Approximate values from a learned model for possibly hypothetical materials

amorphous Ga–Ge–Sb–Te–Se (11 at.% Ga, 9 at.% Ge, 32 at.% Sb, 41 at.% Te and 7 at.% Se); ML-hybrid DFT (HSE06) (remark: a learned potential made the glass); predicted gap without tail states 1.34 eV
amorphous Ta73Al27 oxynitride with 27% N; ML-DFT (r2SCAN) (remark: a learned potential made the glass); predicted gap with tail states 2.64 eV